# A fitted model's guesses for materials that may not exist (not simulated directly)

We ran ML-r2SCAN meta-GGA on Ti2Ni2Cu (P4/mbm, No. 127) and found that its enthalpy of formation is -0.33 eV per atom.